# ML estimates for possibly hypothetical materials (not simulated directly)

Compound, Method, Gibbs free energy of grain boundary segregation [eV]
strontium in palladium at 850 K, ML-DFT (r2SCAN), -1.00
magnesium in molybdenum at 550 K, ML-DFT (r2SCAN), -0.53
zinc in platinum at 550 K, ML-DFT (r2SCAN), 0.01
mercury in iridium at 450 K, ML-DFT (r2SCAN), -1.03
cadmium in nickel at 550 K, ML-DFT (r2SCAN), -0.73
I in Ru at 400 K, ML-DFT (r2SCAN), -1.48
hafnium in gold at 600 K, ML-DFT (r2SCAN), -0.17
hydrogen in palladium at 650 K, ML-DFT (r2SCAN), -0.12
boron in gold at 700 K, ML-DFT (r2SCAN), -0.23
hydrogen in tungsten at 750 K, ML-DFT (r2SCAN), -1.39
Pb in Pd at 600 K, ML-DFT (r2SCAN), -0.34
phosphorus in copper at 750 K, ML-DFT (r2SCAN), -0.84
potassium in tantalum at 550 K, ML-DFT (r2SCAN), -1.77
strontium in cobalt at 500 K, ML-DFT (r2SCAN), -2.00
oxygen in gold at 400 K, ML-DFT (r2SCAN), -0.42
nickel in molybdenum at 500 K, ML-DFT (r2SCAN), -1.24